According to ML-r2SCAN, orthorhombic Zn2Sc2BaSb2P2 (#38) has a formation energy per atom of -0.96 eV atom⁻¹.

At the ML-r2SCAN+rVV10 level, Sn16Te4Se9S3 (Cm) shows a formation energy per atom of -0.38 eV atom⁻¹.

At the ML-r2SCAN level, trigonal ScCa2N2 (#164) shows a formation energy per atom of -1.32 eV atom⁻¹.

According to ML-r2SCAN, orthorhombic Zn5Co6Ge (#65) has a formation energy per atom of 0.01 eV atom⁻¹.